Machine-learning estimates, not calculations

[ML-r2SCAN] SnO2 (space group P42/mnm), diffusing Mo interstitials [+1], rutile: migration barrier = 1.02 eV
[surrogate r2SCAN] HfO2, Ru_int, q = +2, monoclinic: migration barrier = 3.64 eV
[estimated HSE06] wurtzite GaN (space group P63mc), Ti_Ga-O_i complex: association energy for Ti_Ga(+1) + O_i(0) → Ti_Ga–O_i(+1) = 0.66 eV
[estimated HSE06] wurtzite AlN (space group P63mc), nearest-neighbour pair of a vacancy left by a missing Al atom and the Fe_Al substitutional defect: binding energy of the pair in charge state 0 = 0.27 eV
[ML-predicted r2SCAN] MgO, -1 state of substitutional Br on the O sublattice diffusing with a O vacancy, rock-salt: kinetic barrier to long-range diffusion = 4.95 eV
[surrogate HSE06] 4H-SiC, P on Si's site next to interstitial Cl: binding energy with the Fermi level at mid-gap = -0.32 eV
[ML-predicted HSE06] rhombohedral LaAlO3, complex of a B_La substitution and a Si atom occupying an Al site: charge-neutral pair binding energy = 1.02 eV
[surrogate HSE06] anatase TiO2, Ag_Ti-V_O complex: E_B (neutral) = 5.39 eV
[ML-estimated HSE06] InGaZnO4 (space group P2/m), vacancy of In next to a vacancy of In, an ordered alloy (remark: shallow levels aren't counted): -1/-2 level below the conduction band minimum = 1.54 eV
[ML-HSE06] monoclinic ZrO2 (space group P21/c), Sr substituting for Zr next to interstitial Ni: energy released by the reaction Sr_Zr(-2) + Ni_i(+2) → Sr_Zr–Ni_i(0) = 1.23 eV
[ML-estimated HSE06] 2H-WS2 (space group P63/mmc), Mg_W substitution paired with yttrium on the tungsten site: neutral-state association energy = 1.43 eV
[ML-estimated HSE06] Ga2O3 (space group C2/m), Sb_Ga bound to a nearest-neighbour Ga vacancy in the -1 charge state, β-phase: diffusion barrier = 2.78 eV
[estimated HSE] sinoite (disilicon dinitride oxide), pair made of an I-for-N substitution and vanadium at an interstitial site: pair binding energy (> 0 is attractive) for Fermi level in the middle of the gap = 0.74 eV
[estimated r2SCAN] Ir (space group Fm-3m), K migration by the vacancy mechanism, fcc, on Ir's site, paired with a vacancy of Ir: migration barrier = 2.67 eV
[estimated HSE06] diamond, B substituting for C next to interstitial Li: binding energy (positive if they attract) (B_C(-1) + Li_i(+1) → B_C–Li_i(0)) = 1.53 eV
[ML-r2SCAN] germanium, Si on Ge moving with a neighbouring V_Ge [-2]: rate-limiting migration barrier = 1.28 eV